Surrogate-model predictions:

Formula; Symmetry; System; Theory; E_vac − E_F [eV]
LaZn₆In₃Au₃; Immm, No. 71; (112) surface; ML-r2SCAN meta-GGA; 4.06
Ti₄V₂Al₃C₃; C2/c, No. 15; (010) surface; ML-r2SCAN meta-GGA; 3.87
PtMo₂; Fd-3m, No. 227; (311) surface; ML-r2SCAN meta-GGA; 4.45
Cr₂MnSi₂; P4/mbm, No. 127; (101) surface; ML-r2SCAN meta-GGA; 4.45
Ca₃Sb₂Te; Fddd, No. 70; (103) surface; ML-r²SCAN+rVV10; 3.93
ferrosoferric oxide (Fe₃O₄); Fd-3m, No. 227; (111) surface; ML-r2SCAN meta-GGA; 4.33
Ba₃AuCu₃; P6₃/m, No. 176; (41-50) surface; ML-r2SCAN meta-GGA; 2.39
Al₅Si₃N; P6₃/mcm, No. 193; (0001) surface; ML-DFT (PBEsol); 4.06
SrAl3Ni2N4; Amm2; (010) surface; ML-DFT (PBEsol); 3.28
Sc₂ZrRu₃; P4/mmm, No. 123; (111) surface; ML-r2SCAN meta-GGA; 3.83
GdCr4FeC2; P-3m1; (10-10) surface; ML-r2SCAN meta-GGA; 3.62
Sr₂NiGa₇; P-4m2, No. 115; (113) surface; ML-r2SCAN meta-GGA; 3.70
Ho; P63/mmc; (20-21) surface; ML-r2SCAN meta-GGA; 3.19
Ag₂Sn; Pnma, No. 62; (013) surface; ML-r²SCAN+rVV10; 4.44
ZrV₂C; Cmmm, No. 65; (131) surface; ML-r2SCAN meta-GGA; 3.85
AlFe₃Co₅Pt₂; P-1, No. 2; (01-1) surface; ML-r2SCAN meta-GGA; 4.84
TiGaAl2; I4/mmm; (101) surface; ML-r2SCAN meta-GGA; 4.36
W₂Ga₃Al₄; C2/m, No. 12; (101) surface; ML-r2SCAN meta-GGA; 4.42
FeVTe₂; P6₃/mmc, No. 194; (11-20) surface; ML-r²SCAN+rVV10; 4.62
Mg₃In₁₂Sn; P4/mmm, No. 123; (100) surface; ML-r2SCAN meta-GGA; 3.98
TaBiZn₂; Fm-3m, No. 225; (211) surface; ML-r2SCAN meta-GGA; 4.26
Ba₃CuZn₃; R-3, No. 148; (2-1-13) surface; ML-r²SCAN+rVV10; 2.58
SrZnSn₅; P3m1, No. 156; (11-20) surface; ML-r2SCAN meta-GGA; 3.91
VCo₃Si₅B₄Ru₂; Pmm2, No. 25; (101) surface; ML-r2SCAN meta-GGA; 4.83